melt-quenched amorphous Ta₀.₄₄Bi₀.₃₇Ti₀.₁₉O₂.₀₃₅ by ML-r2SCAN+rVV10 (remark: a learned potential made the glass) -> E_form -2.59 eV/atom
CuZn2BSe4 [I-42m], temperature: 300 by ML-r2SCAN+rVV10 -> isotope-pure κph at room temperature, averaged over directions (BTE, r2SCAN) 8.2 W/m-K
melt-quenched amorphous Sn₀.₄₂Ga₀.₃₉Zn₀.₁₉O₁.₆₁₅ by ML-r2SCAN+rVV10 (remark: a learned potential made the glass) -> mass density (ρ) 6.01 g/cc
melt-quenched amorphous Zn₀.₅₃Ta₀.₂₇Ge₀.₁₅Ba₀.₀₅O₁.₅₅₅ by ML-DFT (r2SCAN) (remark: a learned potential made the glass) -> εs 14.4
melt-quenched amorphous Hf₀.₇₁Ta₀.₂₂Y₀.₀₇OxNy (N/(N+O) = 0.6) by ML-r2SCAN+rVV10 (remark: a learned potential made the glass) -> mass density (ρ) 9.71 g/cc
Ti₂GeO₆ [#141] by ML-HSE06, on the structure from r2SCAN -> ε∞ (HSE06) 4.74
Y₃RhGe₃ [#12] by ML-DFT (r2SCAN) -> free-carrier plasma frequency 2.31 eV
Si₁₋ₓGeₓ (x = 0.78125)–Si₁₋ₓGeₓ (x = 0.5) heterointerface, strained to Ge (001) by ML-HSE06 + SOC (remark: this method failed a lab check) -> hole barrier from Si₀.₂₁₈₇₅Ge₀.₇₈₁₂₅ into Si₀.₅Ge₀.₅ 0.15 eV
Ba in contact with ZnS(001) by ML-DFT (r2SCAN) -> interfacial energy -4.17 J m⁻²
Fe₂Pt₃Zr [#123] by ML-DFT (r2SCAN) -> formation enthalpy -0.63 eV/atom
Pt(001) on Al-ended Ti3AlC2(0001) (312 MAX structure) by ML-r2SCAN+rVV10 (remark: this method failed a lab check) -> work of separation 5.21 J m⁻²
BaCuSbOSe₂(100) slab [#11], from the bulk band edges by ML-DFT (r2SCAN) -> IP 4.67 eV
TiN(001) coating on zircon-type YPO₄(100) by ML-r2SCAN+rVV10 (remark: this method failed a lab check) -> work of separation 0.77 J m⁻²
Hf2Al4C5 [R-3m], Al and Hf on each other's sites, charge: 0 by ML-DFT (r2SCAN) -> total energy change on exchanging the positions of two nearby atoms 3.07 eV
Pd₃P in contact with InAlAs₂(110) by ML-DFT (r2SCAN) -> interfacial energy 0.45 J m⁻²
Pd₃TeSe₃(112̄0) slab [#160] by ML-r2SCAN+rVV10 -> workfunction 5.20 eV
MoSi₂(110)–GeS monolayer interface by ML-r2SCAN+rVV10 -> unrelaxed work of adhesion 1.44 J m⁻²
changchengite (BiIrS), Cl dopant on a S site (Cl_S) by ML-hybrid DFT (HSE06) (remark: further charges may be stable) -> (+/0) charge transition level above the VBM 1.37 eV
Sr₆CaLu₂O₁₀ [#5] by ML-DFT (r2SCAN) -> high-frequency relative permittivity 3.60
La₄YbON₄(312̄) slab [#12] by ML-DFT-PBEsol -> workfunction 1.89 eV
Au₂CrGaO₆ [#15] by ML-DFT (r2SCAN) -> hole mass 4.6 m_e
Sr6GdY2Nb3O18 [P21] by ML-DFT (r2SCAN) -> high-frequency relative permittivity 4.18
RbLi2BO3 [P21/c] by ML-DFT (r2SCAN) -> formation enthalpy -2.32 eV/atom
YS in contact with CdS(0001) by ML-r2SCAN with HSE06 band edges (remark: this method failed a lab check) -> n-type Schottky barrier -0.14 eV